Surrogate-model predictions:

Q: What does ML-DFT (r2SCAN) give for the (100) facet of Ba6AuIn2 [P21/c, no. 14]?
A: The WF is 2.32 eV.

Task: estimate the ML-DFT (r2SCAN) result for the (010) facet of Ru2Mg [Cmcm, no. 63].
Answer: WF 3.50 eV

Q: What does ML-DFT-PBEsol give for the (11-23) facet of Ni2PdSi4 [R-3m, no. 166]?
A: The WF is 4.76 eV.

Task: estimate the ML-DFT (r2SCAN) result for the (100) facet of Rh2AlSi [P4/mmm, no. 123].
Answer: WF 4.56 eV